Estimates, from a fitted model

Table. ML-estimated modulus of elasticity [GPa].
Ti$_{0.8}$In$_{0.2}$ is 130
Hf0.3Nb0.7B2 is 547
Ba0.42Ni4Sb9.8Sn2.2 is 110
HfNbTaRhVC$_5$ is 370
Sm3TaO7 is 200
Ta0.47V0.53C is 490
LaSi3N3O12 is 59
Ti$_{0.58}$Ta$_{0.42}$C is 519
SrSe$_2$ is 59
InGaZnSe$_4$ (I$\bar{4}$) is 58
Ca4Zn2GaAgGe4 is 90
Gd0.88Ca0.12ScO3 is 230
ZrNbVTiTaC5 is 460
LaS$_{13}$ is 20
Ti$_{1.34}$Ni$_2$Sn$_{1.66}$ is 160
V0.84In0.16 is 170